{"formula": "Al₂MoN₄", "sg": "No. 122", "xc": "ML-r2SCAN meta-GGA", "density ρ [g/cm³]": 4.07}
{"formula": "Tb2CuZn", "sg": "P21/m", "xc": "ML-r2SCAN meta-GGA", "density ρ [g/cm³]": 8.35}